IIRC the ML-estimated compression modulus of V0.71W0.29B (space group Cmcm) is around 240 GPa.